These calculated values have been blurred a little, so none is exact

Formula & Case & Theory & Remark & (-4/-5) charge transition level above the VBM [eV] \\
\hline
ferroelectric orthorhombic hafnium dioxide & titanium–vacancy defect pair (Ti$_\text{Hf}$–V$_\text{Hf}$) & approximate HSE06 & Ti_Hf–v_Hf(-4) may not be converged; Ti_Hf–v_Hf(-5) may not be converged; Ti_Hf–v_Hf can rearrange into a lower defect & 4.59 \\